ML-DFT (r2SCAN) predicts that the (111) face of Ru2FeAl (P4/mmm) has a specific surface energy of 2.60 J m-2. ML-r2SCAN+rVV10 gives C11H17NO2 (P2_1) a shear modulus μ of 5.7 GPa. ML-DFT (r2SCAN) gives BaCa2Si6 (Immm) a resistivity ρ at 300 K of 51 μΩ-cm. ML-DFT (r2SCAN) gives GaB3As4 (P-43m) a predicted energy band gap of 0.98 eV.